Crystal  Symmetry  Functional  Result
Zn6Ga9Mo2Rh3Br6O26  R-3m  ML-r2SCAN+U and HSE06  high-frequency dielectric constant 4.26
La2O3  No. 220  ML-r²SCAN  high-frequency dielectric constant ε∞ (r2SCAN) 4.41
Mg2Sb2Te5  No. 164  ML-HSE  high-frequency dielectric constant 17.3
CsSmPdO3  No. 33  ML-r²SCAN  high-frequency dielectric constant 4.66
AlBH2F2  I23  ML-r²SCAN  high-frequency dielectric constant 2.45
LaGaO3  Pm-3m  ML-HSE  high-frequency dielectric constant 4.51
SiC2NCl8I2Br  No. 1  ML-r²SCAN  high-frequency dielectric constant ε∞ (r2SCAN) 3.09
Eu2MgSi2O7  P-421m  ML-PBEsol+U  high-frequency dielectric constant 3.23
FeBi2O4I  No. 85  ML-r²SCAN  high-frequency dielectric constant ε∞ (r2SCAN) 6.75
MgMn5O6  No. 2  ML-r2SCAN+U and HSE06  high-frequency dielectric constant 4.28
Ba5Si2N6  No. 15  ML-HSE  high-frequency dielectric constant 5.36
CaCd3Hg2Pb4Se10  No. 129  ML-r²SCAN  high-frequency dielectric constant ε∞ (r2SCAN) 11.2
Rb2Li7Ca3P5  No. 11  ML-r2SCAN and r2SCAN+rVV10  high-frequency dielectric constant 6.02
SrCl2·6H2O  No. 150  ML-r²SCAN  high-frequency dielectric constant 2.37
Cu2NiF8  No. 13  ML-r2SCAN+U and HSE06  high-frequency dielectric constant 3.42
K2RbTaO4  R-3  ML-PBE0  high-frequency dielectric constant 2.38
ZnSO4·H2O  No. 15  ML-HSE  high-frequency dielectric constant 2.60
HgTiGe3O9  No. 148  ML-r²SCAN  high-frequency dielectric constant ε∞ (r2SCAN) 4.84
Sr6PuO8  No. 225  ML-HSE  high-frequency dielectric constant 3.23
Li8Mg4Hg3CdP8  No. 81  ML-HSE06, on the structure from r2SCAN  optical dielectric constant ε∞ calculated with HSE06 8.1
TiSi5N8  No. 174  ML-r²SCAN  high-frequency dielectric constant ε∞ (r2SCAN) 5.31
C6H4F3N  No. 19  ML-r²SCAN  high-frequency dielectric constant 2.50
Mg5V6CuO10F3  P4/mmm  ML-r2SCAN+U and HSE06  high-frequency dielectric constant 4.20
Mg4Cr2GaHg2P3N14  No. 2  ML-r²SCAN  high-frequency dielectric constant 6.50